Provenance: each value below was estimated by a machine-learned model emulating the named method, and none was calculated or measured. Some random noise has been added.

For the capture energy (drop in energy on adding one neutral interstitial to the neutral cluster) of the vacancy-dopant cluster Sn3V in silicon with the Ag_i defect attached, estimated HSE06 yields 2.6 eV.
The dopant segregation energy (positive if the dopant prefers the semiconductor interior to every interface site) obtained with estimated r2SCAN for Pt at an interstitial site at the interface between TiRh3 and Si(001) (remark: an idealized interface) is -2.3 eV.
The binding energy (neutral pair relative to its separate neutral parts, positive if bound) that estimated HSE06 assigns to substitutional C on the Te site with a single F interstitial as its nearest neighbour in zinc-blende ZnTe is about 1.25 eV.
The estimated r2SCAN+rVV10 separation energy per unit area (after relaxation, impurity kept on the side that minimizes the energy) for Ru(0001) in contact with Hf-ended HfB2(0001) (aluminium diboride structure) across an interface containing O at 3.4 atoms per nm² (remark: this method has passed no lab check, and failed one on pairs that react) is 3.6 J/m².
The short answer is that the estimated r2SCAN interface segregation energy (referenced to the dopant inside the semiconductor, negative if the best interface site attracts it) for substitutional B on the Si site at the plane of contact between RhGa (relaxed from COD 1540930) and Si(001) (remark: an idealized interface) is -1.0 eV.
The estimated HSE06 data give the binding energy (neutral pair relative to its separate neutral parts, positive if bound) for the S_O substitutional defect next to an interstitial vanadium atom in cuprite Cu2O as -0.2 eV.
When interstitial Cr sitting between the Ir2Si film and the SiGe(110) surface (remark: an idealized interface) is treated with estimated r2SCAN, the interface segregation energy is -2.5 eV.
Within the estimated HSE06 approximation, the binding energy (neutral pair relative to its separate neutral parts, positive if bound) for substitutional F on the Si site and one W atom in place of a host Ge atom on neighbouring sites in SiGe, ordered as zinc blende (the real alloy is random) takes the value 2.5 eV.
Next is the 1NN complex of one Cr atom in an interstitial position with the Sr_Ge substitutional defect in Ge (Fd-3m) (remark: all defects neutral), where estimated HSE06 puts the binding energy at 2.2 eV.
